Dy4Lu4P3S2Se3 [Cmmm]; ML-r2SCAN+rVV10; plasma energy ħω_p: 4.19 eV